Output of a DFT surrogate.

crystal	space group	system	functional	result
tetragonal Y2MnBeCo2Si4	P-4m2, tetragonal	-	ML-r2SCAN	lead of parallel spins over the best other order -11 meV per magnetic atom
CaMg7Nb2Rh10	P21	-	ML-r2SCAN	cohesive energy with spin-orbit coupling 4.5 eV/atom
Mg3Ca3Cr2N8	P212121	-	ML-r2SCAN + spin-orbit coupling	valence spin splitting 0.0 meV
monoclinic samarium disilicate (Sm2Si2O7)	P21/c, monoclinic	at 300 K	ML-r2SCAN	lattice thermal conductivity in 100 nm grains 1.9 W/(m K)